Approximate values from a learned model for known or invented materials (not simulated directly)

CsSnF5 (P2_1/c)
functional: ML-HSE06 hybrid DFT
estimated band gap: 7.11 eV

CaMg2Te3 (P6_3/mmc)
functional: ML-HSE06 hybrid DFT
estimated band gap: 2.21 eV

Zn3Si6Ni2OsW (I-4m2)
functional: ML-r2SCAN meta-GGA
plasma frequency: 2.72 eV

CuZnBTe3 (Cm)
functional: ML-r2SCAN+rVV10
bulk modulus: 64 GPa

Sn2Ge3SiO12 (Cmm2)
functional: ML-r2SCAN+rVV10
hole mass: 1.62 m_e

Ba2TiFeGeO7 (P-3m1)
functional: ML-r2SCAN+U
mean electron effective mass: 1.83 m_e

BaSrCo2O6 (P-6m2), (10-10) surface
functional: ML-r2SCAN meta-GGA
ionization energy: 3.78 eV

amorphous Ge38Sb62 (at.%)
functional: ML-r2SCAN+rVV10
remark: a learned potential made the glass
formation energy: 0.16 eV/atom

Fe3TlAs (P4/nmm), (001) facet
functional: ML-r2SCAN+rVV10
surface energy: 0.36 J/m2

ML Sb2Te3 in contact with Ag(111)
functional: ML-r2SCAN+rVV10 with HSE06 band edges
remark: this method failed a lab check
electron barrier: -0.32 eV

Zn5In2Ga5As8 (Cmm2)
functional: ML-r2SCAN+rVV10
bulk modulus: 67 GPa

ZnBeWMoN4 (Pm)
functional: ML-r2SCAN meta-GGA
estimated band gap: 0.58 eV

Mn2SnS3O13 (P2_1/c), C dopant on an O site
functional: ML-r2SCAN with HSE06 band edges
remark: further charges may be stable
transition level above valence band (0/-1): 2.38 eV

MgHfPdZn (F-43m)
functional: ML-r2SCAN meta-GGA
estimated band gap: 0.00 eV

Cu3SiTe2MoH3 (Cmmm)
functional: ML-r2SCAN+rVV10
shear modulus: 21.2 GPa

Hf4Co3Ni (R-3m)
functional: ML-r2SCAN meta-GGA
shear modulus: 73 GPa